Estimated by a model fitted to DFT

1. P-6m2 TaN(10-10) on I4/mmm RbAgO(110): ML-estimated r²SCAN+rVV10 (remark: this method failed a lab check: work of separation) work of separation 0.49 J m⁻²
2. Cu(100) (Fm-3m) with a LaSn3(100) (Pm-3m) overlayer: ML-estimated r²SCAN+rVV10 work of separation 2.25 J m⁻²
3. P4/mmm PdHg(110) on P42/mnm TaO2(101): ML-estimated r²SCAN+rVV10 work of separation 1.52 J m⁻²
4. Ti3SiC2(0001) (P63/mmc) with a CoSn(0001) (P6/mmm) overlayer: ML-estimated r²SCAN+rVV10 work of separation 4.72 J m⁻²
5. LiZnN(100) (F-43m) with a Rb2PtCl6(100) (Fm-3m) overlayer: ML-estimated r²SCAN+rVV10 work of separation 0.84 J m⁻²
6. Im-3m Li(100) on Pbam Y4C5(100): ML-estimated r²SCAN+rVV10 work of separation 1.57 J m⁻²
7. I4/m XeIF7(001) on I41/amd TiO2(112): ML-estimated r²SCAN+rVV10 work of separation 0.23 J m⁻²
8. ZrO2(110) (polar orthorhombic hafnia type)/Ba(110) interface: ML-estimated r²SCAN+rVV10 (remark: this method failed a lab check: a work of adhesion's change between two substrates) work of separation 1.2 J m⁻²
9. LaOCl(001) (P4/nmm) with a LiCl(100) (Fm-3m) overlayer: ML-estimated r²SCAN+rVV10 work of separation 0.21 J m⁻²
10. Pd2Si(0001) (P-62m) with a Ni2B(101) (I4/mcm) overlayer: ML-estimated r²SCAN+rVV10 work of separation 3.68 J m⁻²
11. NbRuSb(110) (F-43m) with a RbDyO2(0001) (R-3m) overlayer: ML-estimated r²SCAN+rVV10 work of separation 0.37 J m⁻²
12. Sb2Se3(100) (Pnma) with an YPt3(110) (Pm-3m) overlayer: ML-estimated r²SCAN+rVV10 (remark: this method failed a lab check: work of separation) work of separation 1.83 J m⁻²